Crystal	Symmetry	System	Functional	Remark	Result
LaPdP	P63/mmc	-	ML-r²SCAN, quasi-harmonic to first order	-	mean linear thermal expansion at 300 K by r2SCAN 10.6 10⁻⁶/K
ZnCdTe (18.75% Zn)/CdTe heterojunction, pseudomorphic on CdTe(110)	-	-	ML-HSE06 + SOC	this method failed a lab check	electron barrier from the first layer into the second 0.00 eV
C6H12ClNO3(10-2) slab	P21	from the bulk band edges	ML-HSE06	-	ionization potential 7.11 eV
Y2VCdPO9	C2/c	-	ML-r²SCAN	-	hole mass 5.4 m_e